Approximate values: calculated results with some random noise added.

Note that the approximate r²SCAN+rVV10 unrelaxed work of separation W_sep for monolayer ZrS2 on Re(10-10) (remark: the sheet didn't stay whole) is about 2.7 J m-2.
For a system consisting of an Au(111) contact to 1L PtS2, the approximate r²SCAN+rVV10 unrelaxed work of separation W_sep is about 0.74 J m-2.
Using approximate r²SCAN+rVV10, we find that the unrelaxed work of separation W_sep for a Ti(0001) contact to 1L GaS (remark: the sheet didn't stay whole) is 6.90 J m-2.
In the case of a Mo(111) contact to 1L WSSe (Se side down), the unrelaxed work of separation W_sep from approximate r²SCAN+rVV10 is 0.7 J m-2.
System: a largely disordered Al3Pt/a-ZrO2 stack, with 7 O/nm² at the interface (remark: a learned potential made the glass); functional: approximate DFT (r2SCAN); unrelaxed work of separation: about 3.36 J m-2.
We report the approximate r²SCAN+rVV10 unrelaxed work of separation W_sep for an Ag(111) contact to 1L Sb2Te3 as 0.9 J m-2.
Evaluating the unrelaxed work of separation W_sep for a Hf(0001) contact to 1L MoSSe (S side down) with approximate r²SCAN+rVV10 gives about 3.4 J m-2.
Approximate r²SCAN+rVV10 predicts the unrelaxed work of separation W_sep for a 1T-TaSe2 contact to 1L GaTe to be 0.02 J m-2.
Using approximate DFT (r2SCAN), we find that the unrelaxed work of separation for a crystalline Sr/a-HfO2 stack (remark: a learned potential made the glass) is about 2.52 J m-2.
Modelling crystalline Pt on amorphous HfO2 with 4.5 O/nm² between them (remark: a learned potential made the glass) with approximate DFT (r2SCAN), one finds that the unrelaxed work of separation is 2.09 J m-2.
According to approximate r²SCAN+rVV10, the unrelaxed work of separation W_sep for a Pd(111) contact to 1L ZrSe3 (remark: the sheet didn't stay whole) equals 1.56 J m-2.
Approximate r²SCAN+rVV10 predicts the unrelaxed work of separation W_sep for a NiTe2 contact to 1L MoSe2 to be 0.2 J m-2.
Density functional theory with approximate DFT (r2SCAN) puts the unrelaxed work of separation for a Ta3Cr/a-ZrO2 stack (remark: a learned potential made the glass) at 3.20 J m-2.
With approximate r²SCAN+rVV10, the unrelaxed work of separation W_sep for a TiSe2 contact to 1L phosphorene is about 0.73 J m-2.
Approximate DFT (r2SCAN) puts the unrelaxed work of separation for crystalline V3Ti on amorphous ZrO2 (remark: a learned potential made the glass) at about 5.16 J m-2.
Within approximate DFT (r2SCAN), the unrelaxed work of separation for a NbV/a-Al2O3 stack (remark: a learned potential made the glass) comes to 2.99 J m-2.
For a Re(0001) contact to 1L phosphorene (remark: the sheet didn't stay whole), the unrelaxed work of separation W_sep at the approximate r²SCAN+rVV10 level of theory is about 3.68 J m-2.
The approximate r²SCAN+rVV10 value of the unrelaxed work of separation W_sep for monolayer InSe on ZrSiTe is about 0.02 J m-2.
